Estimates for ideal, clean interfaces

fcc copper(100)/tetragonal boron phosphate (100)
functional: estimated r2SCAN+rVV10
remark: this method failed a lab check: work of separation
work of separation: 0.47 J/m²

hexagonal LaZn₅(112̄1)/body-centered cubic tantalum(110)
functional: estimated r2SCAN+rVV10
work of separation: 3.14 J/m²

P-3m1 HfTe2(0001) on P4/nmm LaOF(101)
functional: estimated r2SCAN+rVV10
remark: this method failed a lab check: work of separation
work of separation: 0.42 J/m²

P21/c MoO2(010) on Fm-3m AgBr(110)
functional: estimated r2SCAN+rVV10
remark: this method failed a lab check: work of separation
work of separation: 0.5 J/m²

F-43m AlP(110) on P4/nmm SrHBr(001)
functional: estimated r2SCAN+rVV10
work of separation: 0.2 J/m²

hexagonal YCu₅(112̄1)/CrSi2-type niobium digermanide (0001)
functional: estimated r2SCAN+rVV10
work of separation: 3.04 J/m²

orthorhombic cobalt monoboride (110)/cubic gallium phosphide (100)
functional: estimated r2SCAN+rVV10
remark: this method failed a lab check: work of separation
work of separation: 2.59 J/m²

hexagonal molybdenum mononitride (101̄1)/C11b TaNi₂(110)
functional: estimated r2SCAN+rVV10
work of separation: 3.9 J/m²

layered perovskite Ca₃Ti₂O₇(100)/orthorhombic barium zinc oxysulfide (010)
functional: estimated r2SCAN+rVV10
work of separation: 0.4 J/m²

monoclinic molybdenum dioxide (010)/rhombohedral zinc hexafluorostannate (112̄0)
functional: estimated r2SCAN+rVV10
remark: this method failed a lab check: work of separation
work of separation: 1.13 J/m²

orthorhombic Hf₃AlN(021)/tetragonal barium orthostannate (001)
functional: estimated r2SCAN+rVV10
remark: this method failed a lab check: work of separation
work of separation: 1.41 J/m²

cubic zinc gallate (110)/B1 lithium hydride (100)
functional: estimated r2SCAN+rVV10
work of separation: 1.11 J/m²

Pm-3m PrCd(111) on P42/nmc ZrO2(001)
functional: estimated r2SCAN+rVV10
remark: this method failed a lab check: work of separation
work of separation: 1.34 J/m²

monoclinic Ta₂Se₃(101̄)/orthorhombic calcium orthostannate (101)
functional: estimated r2SCAN+rVV10
remark: this method failed a lab check: work of separation
work of separation: 1.01 J/m²

rhombohedral KNdTe₂(101̄4)/tetragonal tellurium dioxide (101)
functional: estimated r2SCAN+rVV10
work of separation: 0.83 J/m²

face-centered cubic platinum(110)/tetragonal titanium trialuminide (001)
functional: estimated r2SCAN+rVV10
work of separation: 5.52 J/m²

R32 Ni3Se2(11-20) on Fm-3m Th(110)
functional: estimated r2SCAN+rVV10
work of separation: 4.22 J/m²

FeB-type zirconium monogermanide (110)/cubic LaRh₂(100)
functional: estimated r2SCAN+rVV10
work of separation: 2.93 J/m²

P63/mmc La(0001) on P63/mmc Sr(0001)
functional: estimated r2SCAN+rVV10
work of separation: 1.26 J/m²

Pb(111) on O-ended PtCoO2(0001) (delafossite structure)
functional: estimated r2SCAN+rVV10
remark: this method has passed no lab check, and failed one on pairs that react
work of separation: 2.42 J/m²

cubic SrMg(110)/cubic copper(I) iodide (110)
functional: estimated r2SCAN+rVV10
remark: this method failed a lab check: work of separation
work of separation: 1.23 J/m²

cubic SrTl(110)/α-CaF₂(110)
functional: estimated r2SCAN+rVV10
remark: this method failed a lab check: work of separation
work of separation: 1.23 J/m²

CsCl-type HoRh(111)/cubic calcium oxide (100)
functional: estimated r2SCAN+rVV10
remark: this method failed a lab check: work of separation
work of separation: 1.21 J/m²

lithium niobate (112̄0) with a lanthanum(111) overlayer
functional: estimated r2SCAN+rVV10
remark: this method failed a lab check: a work of adhesion's change between two substrates
work of separation: 1.9 J/m²

P42/mnm TaO2(100) on I4/mmm Pa(110)
functional: estimated r2SCAN+rVV10
work of separation: 2.89 J/m²

Pm-3m HoTl(111) on R-3m Bi2Te3(0001)
functional: estimated r2SCAN+rVV10
remark: this method failed a lab check: work of separation
work of separation: 1.83 J/m²

P-3m1 Ba5Nb4O15(0001) on R-3 ZnTiO3(0001)
functional: estimated r2SCAN+rVV10
work of separation: 1.26 J/m²

Pm-3m ZrRu(100) on Im-3m W(110)
functional: estimated r2SCAN+rVV10
work of separation: 5.4 J/m²

hexagonal tungsten mononitride (0001)/polar orthorhombic zirconia(210)
functional: estimated r2SCAN+rVV10
remark: this method failed a lab check: work of separation
work of separation: 2.11 J/m²

face-centered cubic rhodium(100)/cubic titanium nickel tin (100)
functional: estimated r2SCAN+rVV10
remark: this method failed a lab check: work of separation
work of separation: 4.52 J/m²

cubic iridium(111)/cubic germanium telluride (111)
functional: estimated r2SCAN+rVV10
remark: this method failed a lab check: work of separation
work of separation: 2.09 J/m²

hexagonal cobalt(0001)/orthorhombic FeAl₃Si₂(001)
functional: estimated r2SCAN+rVV10
work of separation: 3.71 J/m²